Neural-network predictions for known or invented materials

Calculations on the (101) surface of BaP2Si2 [P4/mmm] with ML-r2SCAN yield a surface energy of 0.59 J/m2.
With ML-r2SCAN, we obtain for Ti2Pd3Ag3 [Pmmm] a shear modulus of 48.7 GPa.
Calculations on Cu and Mg on each other's sites in CuMg$_2$WO$_6$ [#14] (charge: 0) with ML-r2SCAN yield an energy to exchange two nearby atoms of 0.33 eV.
With ML-r2SCAN, we obtain for Cu and Zn on each other's sites in CuZn$_2$AlS$_4$ [#121] (charge: 0) an energy to exchange two nearby atoms of 0.33 eV.
Calculations on the In$_{0.25}$Ga$_{0.75}$Sb/Zn$_{0.5625}$Cd$_{0.3125}$Mg$_{0.125}$Se interface, (110) orientation, at the in-plane lattice constant of GaSb with ML-HSE06 + spin-orbit coupling (remark: this method failed a lab check) yield a hole barrier from the first layer into the second of 1.58 eV.
Calculations on Y$_3$CuSnO$_7$ [#173] with ML-r2SCAN (remark: without LO-TO splitting) yield a highest zone-center phonon of 696 cm-1.
Calculations on the (331) Sc$_6$Rh$_7$Mn$_{16}$ surface [#225] with ML-r2SCAN+rVV10 yield a surface energy of 2.10 J/m2.
With ML-r2SCAN with HSE06 band edges, we obtain for Au replacing Zn in Zn$_3$Mo$_2$O$_9$ [#11] (in the growth that favours it most) (remark: further charges may be stable) a formation energy with Fermi level in mid gap of 1.60 eV.
With an ML model of a dielectric-dependent hybrid + spin-orbit coupling, we obtain for the BaTiO$_3$/Ba$_{0.5}$Pb$_{0.5}$Hf$_{0.5}$Ti$_{0.5}$O$_3$ interface, (001) orientation, at the in-plane lattice constant of PbSnO$_3$ (remark: this method failed a lab check) an electron barrier from the first layer into the second of 0.74 eV.
With ML-r2SCAN+rVV10, we obtain for the (102) La$_3$CuAs$_5$ surface [#130] a work function of 3.75 eV.
With ML-HSE06 + spin-orbit coupling, we obtain for GaN/Mg0.0625Zn0.9375O on Al0.1875Ga0.8125N(10−10) (remark: this method failed a lab check) a hole barrier from the first layer into the second of -0.04 eV.
Calculations on Mg$_4$ScGa$_3$Si$_4$ [#49] with ML-r2SCAN yield an estimated band gap of 0.00 eV.
With ML-HSE06 + spin-orbit coupling, we obtain for the In$_{0.625}$Ga$_{0.375}$As/InAs$_{0.4375}$P$_{0.5625}$ interface, (001) orientation, at the in-plane lattice constant of In$_{0.75}$Al$_{0.25}$As (remark: this method failed a lab check) an electron barrier from the first layer into the second of 0.21 eV.
With ML-r2SCAN+rVV10, we obtain for the (10-10) SrLa$_2$Bi$_3$ surface [#164] a surface energy of 0.78 J/m2.
Calculations on glassy Ge$_{24}$Sb$_{27}$Te$_{49}$ (at.%) with ML-r2SCAN+D3 (remark: a learned potential made the glass) yield a formation energy of 0.04 eV/atom.
Calculations on the (332) Bi$_4$SbTe$_4$ surface [#220] with ML-r2SCAN+rVV10 yield a surface energy of 0.30 J/m2.